Predictions of a model fitted to DFT for materials that may not exist (not calculations)

When Cu1 O6 Si2 Sr1 (I41/acd) (at a temperature of 300 K) is calculated with ML-r2SCAN, the monoisotopic lattice thermal conductivity is 2.1 W/(m K).
When Al6 O12 W1 (P21) (at a temperature of 300 K) is calculated with ML-r2SCAN, the monoisotopic lattice thermal conductivity is 9 W/(m K).